* ZnTcCl6 in C2, no. 5: ML-r2SCAN+U+rVV10 shifted to the HSE06 gap predicted blueshift of the absorption onset from the bandgap 0.106 eV
* GaTlGe in F-43m, no. 216: ML-r²SCAN optical reflectivity R at 450 nm 69.8 %
* Sc16AlIn3P20 in I4/m, no. 87: ML-r²SCAN imaginary part of the interband dielectric function at 0.5 eV 5.7
* Ni3RhGa4 in P4/mmm, no. 123: ML-PBEsol Young's modulus 155 GPa
* Hf2ZnIr2Pd5Pt4 in Imma, no. 74: ML-r²SCAN elastic stiffness constant C11 321 GPa
* YNb15B16 in P63/mmc, no. 194: ML-r²SCAN lowest principal unscreened plasma frequency 2.64 eV
* TeO2(101)/YPtSb(100) interface: ML-r2SCAN+rVV10 with HSE06 band edges conduction band offset Ec(film) − Ec(substrate) 0.43 eV
* Ti6AuAl5 in Cmmm, no. 65: ML-r²SCAN D(EF) 0.523 per eV per atom
* Bi8RuC3S4O3 in Cm, no. 8: ML-r²SCAN T_lum (film thickness 10 nm) 32.7 %
* Sr4LaYH11 in I4mm, no. 107: ML-r²SCAN optical reflectivity R at 450 nm 13.9 %
* BiSeO4 in I4mm, no. 107: ML-r2SCAN+U predicted slope of Eg versus the natural logarithm of volume -0.44 eV
* Tl4CuPI3F7 in Immm, no. 71: ML-HSE06 predicted Eg^SOC 1.92 eV
* CuZrPS in R-3m, no. 166: ML-r²SCAN predicted slope of Eg versus the natural logarithm of volume 0.76 eV
* BaSi(PO4)2 in C2/m, no. 12, arsenic replacing silicon (As_Si), in the growth environment that most promotes this defect: ML-r2SCAN with HSE06 band edges (remark: further charges may be stable) formation energy (charge 0, Fermi level at VBM) 1.51 eV
* Hf15Si14Po2Os7 in P-4m2, no. 115: ML-r²SCAN universal anisotropic index 1.25
* Na3Co3Ge6O16 in P21, no. 4: ML-r2SCAN+U maximum local moment m_max 2.63 μB